Estimated by a model fitted to DFT

formula, theory, remark, work of interfacial separation [J m-2]
α-Th(111) deposited on zinc-blende ZnTe(110), ML-r²SCAN+rVV10, this method failed a lab check: work of separation, 1.49
orthorhombic ScSi(001) deposited on tetragonal Ca3BN3(110), ML-r²SCAN+rVV10, this method failed a lab check: work of separation, 1.4
I41/a SrAu2O4(110) on Cc Cu2GeSe3(010), ML-r²SCAN+rVV10, -, 1.6
hexagonal WS2(0001) deposited on rhombohedral RbNdS2(0001), ML-r²SCAN+rVV10, -, 0.21
I-42d CuInTe2(110) on Fm-3m LiI(110), ML-r²SCAN+rVV10, -, 0.49
cubic CsPbF3(110) deposited on orthorhombic Sr2Nb2O7(010), ML-r²SCAN+rVV10, -, 0.59
WC-type MoP(0001) deposited on rhombohedral CsICl2(10-11), ML-r²SCAN+rVV10, this method failed a lab check: work of separation, 2.3
hexagonal Nb2AlC(0001) deposited on orthorhombic YSi(001), ML-r²SCAN+rVV10, -, 3.11
cubic Laves phase PrPt2(100) deposited on orthorhombic ZrPtGe(100), ML-r²SCAN+rVV10, -, 3.96
tetragonal TiAlN2(001) [rock salt (100)] deposited on cubic ZrC(100), ML-r²SCAN+rVV10, -, 2.06
hexagonal Co(0001) deposited on cubic ScS(100), ML-r²SCAN+rVV10, -, 2.02
tetragonal ZnCN2(110) deposited on loellingite FeAs2(001), ML-r²SCAN+rVV10, -, 1.04
Pm-3m Ba3SnO(111) on P6222 NbGe2(0001), ML-r²SCAN+rVV10, -, 1.77
hexagonal Hf(10-10) deposited on hexagonal K3Sb(0001), ML-r²SCAN+rVV10, this method failed a lab check: work of separation, 0.84
P-31m Ta2N(10-10) on I4/mmm TiAl3(112), ML-r²SCAN+rVV10, -, 3.78
perovskite LaLuO3(100) deposited on rhombohedral NaHoS2(10-14), ML-r²SCAN+rVV10, -, 1.05